CdBeI4 (I222) was studied in ML-r2SCAN+rVV10, where its heat of formation equals -0.66 eV per atom.